Estimates for ideal, clean interfaces

ML-r²SCAN+rVV10 predicts that a tetragonal Ta<sub>2</sub>Ni (110)/B2 VTc (111) junction has a work of separation of 5.25 J/m². ML-r²SCAN+rVV10 predicts that an orthorhombic hafnium monosilicide (110)/CsCl-type NdCd (110) junction has a work of separation of 2.38 J/m². ML-r²SCAN+rVV10 gives a Chevrel-phase Mo<sub>3</sub>Te<sub>4</sub> (10-11)/monoclinic Pt<sub>3</sub>Si (110) junction a work of separation of 1.44 J/m². ML-r²SCAN+rVV10 gives a hexagonal ZrNi<sub>3</sub> (10-10)/rhombohedral Bi<sub>4</sub>Te<sub>3</sub> (10-14) junction (remark: this method failed a lab check: work of separation) a work of separation of 2.4 J/m². ML-r²SCAN+rVV10 gives a rock-salt protactinium nitride (100)/orthorhombic strontium hafnate (010) junction (remark: this method failed a lab check: work of separation) a work of separation of 1.89 J/m². ML-r²SCAN+rVV10 gives a trigonal Ti<sub>6</sub>O (0001)/hexagonal YCu<sub>5</sub> (0001) junction a work of separation of 4.34 J/m². ML-r²SCAN+rVV10 gives a tetragonal Nb<sub>3</sub>Si (110)/fcc gold (111) junction a work of separation of 3.86 J/m². ML-r²SCAN+rVV10 gives P6/mmm NbAu2(11-20) on Fm-3m Co2MnGa(110) a work of separation of 4.05 J/m². ML-r²SCAN+rVV10 predicts that a monoclinic aluminum niobate (001)/cubic sodium chloride (100) junction has a work of separation of 0.34 J/m². ML-r²SCAN+rVV10 gives a cubic MgAg (100)/cubic tantalum nitride (100) junction a work of separation of 1.32 J/m². ML-r²SCAN+rVV10 predicts that a tetragonal MnIr (110)/cubic V<sub>3</sub>Sb (111) junction has a work of separation of 4.48 J/m². ML-r²SCAN+rVV10 gives Im-3m Nb(110) on P4/mbm KAlF4(102) (remark: this method failed a lab check: work of separation) a work of separation of 0.41 J/m². ML-r²SCAN+rVV10 predicts that a MAX-phase Ti<sub>2</sub>AlN (10-10)/tetragonal niobium tetratelluride (110) junction has a work of separation of 1.08 J/m². ML-r²SCAN+rVV10 predicts that a NaTl-type LiGa (111)/tetragonal NbPd<sub>3</sub> (001) junction has a work of separation of 2.53 J/m². ML-r²SCAN+rVV10 gives P213 RuGe(100) on Fm-3m HfO2(110) a work of separation of 1.36 J/m². ML-r²SCAN+rVV10 predicts that a cubic lanthanum antimonide (100)/half-Heusler DyNiSb (110) junction (remark: this method failed a lab check: work of separation) has a work of separation of 1.3 J/m². ML-r²SCAN+rVV10 gives Al(001) on GeO2(100) (rutile structure) (remark: this method failed a lab check: a work of adhesion's change between two substrates) a work of separation of 1.86 J/m². ML-r²SCAN+rVV10 gives P63/mmc PtSn(10-10) on P63/mmc MnTe(0001) (remark: this method failed a lab check: work of separation) a work of separation of 0.92 J/m². ML-r²SCAN+rVV10 gives ruthenium aluminide (110) on top of vanadium disilicide (0001) (remark: this method has passed no lab check, and failed one on pairs that react) a work of separation of 4.53 J/m². ML-r²SCAN+rVV10 gives a tetragonal Zr<sub>3</sub>Te (110)/cubic SrTl (110) junction a work of separation of 2.12 J/m². ML-r²SCAN+rVV10 predicts that a tetragonal Cr<sub>5</sub>B<sub>3</sub> (112)/face-centered cubic nickel (100) junction has a work of separation of 4.71 J/m². ML-r²SCAN+rVV10 gives an antiperovskite Ti<sub>3</sub>InN (100)/orthorhombic V<sub>2</sub>B<sub>3</sub> (010) junction a work of separation of 6.6 J/m². ML-r²SCAN+rVV10 gives an orthorhombic strontium stannate (010)/monoclinic alumina (100) junction a work of separation of 2.21 J/m². ML-r²SCAN+rVV10 gives a NaCl-type ThGe (100)/tetragonal titanium aluminide (110) junction a work of separation of 2.18 J/m². ML-r²SCAN+rVV10 predicts that a hexagonal molybdenum monocarbide (11-20)/rhombohedral arsenic (0001) junction has a work of separation of 1.65 J/m². ML-r²SCAN+rVV10 predicts that a tetragonal zirconium dihydride (112)/tetragonal Nb<sub>3</sub>Si<sub>2</sub> (100) junction has a work of separation of 2.93 J/m². ML-r²SCAN+rVV10 gives a fcc platinum (100)/hexagonal Sc<sub>5</sub>Si<sub>3</sub> (10-10) junction a work of separation of 5.39 J/m². ML-r²SCAN+rVV10 gives Fm-3m LaH2(111) on P6/mmm Li3N(10-10) (remark: this method failed a lab check: work of separation) a work of separation of 0.94 J/m². ML-r²SCAN+rVV10 predicts that P21/c Co2Al9(001) on Pm-3m ScPd3(100) has a work of separation of 5.09 J/m². ML-r²SCAN+rVV10 gives Pm-3n Nb3Pt(100) on Pnma Sr3GeO(010) (remark: this method failed a lab check: work of separation) a work of separation of 2.03 J/m². ML-r²SCAN+rVV10 predicts that scandium (0001) on top of Sr-ended strontium zirconate (010) (remark: this method failed a lab check: a work of adhesion's change between two substrates) has a work of separation of 1.39 J/m². ML-r²SCAN+rVV10 gives a hexagonal lanthanum (0001)/cubic cesium tellurium chloride (111) junction (remark: this method failed a lab check: work of separation) a work of separation of 1.73 J/m².